Q: What does ML-DFT (r2SCAN) give for a (0001)-oriented surface of rhombohedral InSe in R3m, #160?
A: The ionisation energy is 5.9 eV.

Task: estimate the ML-r2SCAN+rVV10 result for the (133) surface of CdHfO3·H2O in Amm2.
Answer: ionisation energy 6.0 eV

Task: estimate the ML-r2SCAN+rVV10 result for a (001)-oriented surface of orthorhombic AlPoI in Pnma, #62.
Answer: ionisation energy 6.0 eV

Q: What does ML-DFT (r2SCAN) give for the (2-1-12) surface of LiInS2 in P31m?
A: The ionisation energy is 6.1 eV.

Task: estimate the ML-r2SCAN+rVV10 result for the (010) surface of Cs2KAs in Cmcm.
Answer: ionisation energy 1.7 eV

Q: What does ML-r2SCAN+rVV10 give for a (001)-oriented surface of monoclinic CrCuP2S6 in P21/c, #14?
A: The ionisation energy is 6.2 eV.

Q: What does ML-DFT (r2SCAN) give for a (100)-oriented surface of orthorhombic SnAg2SrSe4 in Ama2, #40?
A: The ionisation energy is 4.9 eV.

Task: estimate the ML-DFT (r2SCAN) result for a (021)-oriented surface of monoclinic SbBiO4 in C2/c, #15.
Answer: ionisation energy 6.5 eV

Q: What does ML-r2SCAN+rVV10 give for a (010)-oriented surface of monoclinic Zn3SeS2 in C2/m, #12?
A: The ionisation energy is 6.2 eV.

Task: estimate the ML-DFT (r2SCAN) result for a (101)-oriented surface of orthorhombic K4As2O5 in Pnna, #52.
Answer: ionisation energy 3.9 eV

Task: estimate the ML-DFT (r2SCAN) result for a (01-11)-oriented surface of trigonal Sc4Se3SCl4 in P3m1, #156.
Answer: ionisation energy 6.4 eV

Q: What does ML-DFT (r2SCAN) give for the (12-1) surface of KBaBiUSe7 in P21/m?
A: The ionisation energy is 4.7 eV.

Q: What does ML-DFT (r2SCAN) give for the (201) surface of Zr3N4 in Pnma?
A: The ionisation energy is 5.1 eV.

Task: estimate the ML-r2SCAN+rVV10 result for a (11-1)-oriented surface of monoclinic SrF2 in C2/m, #12.
Answer: ionisation energy 7.9 eV

Task: estimate the ML-DFT (r2SCAN) result for a (110)-oriented surface of cubic Cr2Al3Pr3O12 in Ia-3d, #230 (remark: 4f levels left out).
Answer: ionisation energy 4.6 eV

Q: What does ML-DFT (r2SCAN) give for a (100)-oriented surface of tetragonal Tm2VO8P in I-4m2, #119 (remark: 4f levels left out)?
A: The ionisation energy is 7.6 eV.

Task: estimate the ML-DFT (r2SCAN) result for a (11-1)-oriented surface of monoclinic La2Sb2O7F2 in C2/m, #12.
Answer: ionisation energy 7.0 eV

Q: What does ML-DFT (r2SCAN) give for the (112) surface of Zr2Fe3Ag7S12 in Cmm2?
A: The ionisation energy is 5.7 eV.

Task: estimate the ML-DFT (r2SCAN) result for the (010) surface of Hf2TiO6 in C2/c.
Answer: ionisation energy 7.8 eV

Q: What does ML-DFT (r2SCAN) give for a (100)-oriented surface of cubic BaTe2 in Pa-3, #205?
A: The ionisation energy is 4.8 eV.

Q: What does ML-DFT (r2SCAN) give for the (001) surface of K3IO5 in P4/nmm?
A: The ionisation energy is 3.8 eV.

Q: What does ML-DFT (r2SCAN) give for a (011)-oriented surface of orthorhombic TiCa28As14Se12 in Ima2, #46?
A: The ionisation energy is 3.5 eV.

Task: estimate the ML-r2SCAN+rVV10 result for a (230)-oriented surface of orthorhombic BaB4S7 in Pmn21, #31.
Answer: ionisation energy 5.3 eV

Q: What does ML-DFT (r2SCAN) give for a (110)-oriented surface of orthorhombic As2O5 in Pnma, #62?
A: The ionisation energy is 8.9 eV.

Q: What does ML-r2SCAN+rVV10 give for a (111)-oriented surface of monoclinic Li6Sb2O in C2/c, #15?
A: The ionisation energy is 3.2 eV.

Task: estimate the ML-DFT (r2SCAN) result for a (151)-oriented surface of orthorhombic Sc2YIO8 in Cmmm, #65.
Answer: ionisation energy 6.8 eV

Task: estimate the ML-DFT (r2SCAN) result for a (11-20)-oriented surface of trigonal ordered LiBr0.5Cl0.5 in P3m1, #156.
Answer: ionisation energy 7.3 eV

Q: What does ML-DFT (r2SCAN) give for a (110)-oriented surface of monoclinic Sb2P3O10 in C2/c, #15?
A: The ionisation energy is 6.4 eV.

Q: What does ML-r2SCAN+rVV10 give for a (100)-oriented surface of cubic BeCa3Te4 in P-43m, #215?
A: The ionisation energy is 5.3 eV.

Task: estimate the ML-DFT (r2SCAN) result for the (110) surface of Na2La(NO3)5·2H2O in Fdd2.
Answer: ionisation energy 7.5 eV

Task: estimate the ML-r2SCAN+rVV10 result for the (110) surface of Tl4TeCl2 in I-42d.
Answer: ionisation energy 4.8 eV

Q: What does ML-DFT (r2SCAN) give for a (112)-oriented surface of tetragonal AgCs3F6 in I4/mmm, #139?
A: The ionisation energy is 6.1 eV.